Estimates, from a fitted model

Datasheet — Li6Mo2ClO8F
ML-estimated refractive index ........ 1.6